Values estimated by a neural network for possibly hypothetical materials:

ML-hybrid DFT (HSE06) predicts that Ta$_{9}$SbO$_{25}$ (No. 82) has an electronic permittivity of 4.3.
ML-DFT (r2SCAN) predicts that Cs$_{12}$InBi$_{3}$O$_{12}$ (No. 29) has an electronic permittivity of 3.3.
ML-DFT (r2SCAN) gives Li5P3O10 (C2/c) an electronic permittivity by r2SCAN of 2.3.
ML-hybrid DFT (HSE06) gives LaCaMnSnO$_{6}$ (No. 7) an electronic permittivity of 4.5.
ML-DFT (r2SCAN) predicts that SmVO$_{4}$ (No. 15) has an electronic permittivity of 4.4.
ML-DFT (r2SCAN) gives CaZnGaSbN4 (Pc) an electronic permittivity by r2SCAN of 5.8.
ML-DFT (r2SCAN) gives Sr$_{5}$Ru$_{3}$H$_{16}$ (No. 160) an electronic permittivity of 4.8.
ML-r²SCAN0 gives Li2Ac2Mg5Te2O13 (Pnma) an electronic permittivity of 3.5.
ML-hybrid DFT (HSE06) predicts that VFe$_{2}$B$_{2}$WO$_{6}$ (No. 10) has an electronic permittivity of 5.3.
ML-r²SCAN and r²SCAN+rVV10 gives Mg$_{3}$BeSe$_{4}$ (No. 121) an electronic permittivity of 4.6.
ML-DFT (r2SCAN) gives YGa$_{3}$N$_{4}$ (No. 121) an electronic permittivity by r2SCAN of 6.1.
ML-r²SCAN+U and HSE06 gives MgIn$_{2}$CrF$_{6}$ (No. 139) an electronic permittivity of 3.2.
ML-hybrid DFT (HSE06) predicts that Pb$_{3}$UO$_{6}$ (No. 15) has an electronic permittivity of 5.0.
ML-DFT (r2SCAN) gives Mg$_{2}$ZnAs$_{2}$ (No. 11) an electronic permittivity by r2SCAN of 11.
ML-r²SCAN and r²SCAN+rVV10 gives GeS$_{2}$ (No. 14) an electronic permittivity of 4.7.
ML-hybrid DFT (HSE06) gives Gd3Hf4ScN4O8 (Cmme) an electronic permittivity of 5.0.